Surrogate-model predictions

formula  symmetry  system  method  remark  result
bulk 2H-WS2  -  Ti at a site normally held by W in the first coordination shell of the Ni_W substitutional defect  surrogate HSE06  -  binding energy (positive if they attract) (Ni_W(-1) + Ti_W(-1) → Ni_W–Ti_W(-2)) -0.03 eV
rutile TiO2  -  extra, interstitial C atom beside a C_i interstitial  ML-HSE06  -  binding energy (positive if they attract) (C_i(-1) + C_i(0) → C_i–C_i(-1)) 1.66 eV
rock-salt MgO  -  Cl at an O site paired with a C interstitial  estimated HSE06  -  stabilization energy of the pair in Cl_O(+1) + C_i(0) → Cl_O–C_i(+1) 0.12 eV
InGaZnO4  P2/m  nearest-neighbour configuration of the Ta-on-In substitution and the Fe_i defect, an ordered alloy  surrogate HSE06  shallow levels aren't counted  CBM-referenced depth of ε(+4/+3) 1.77 eV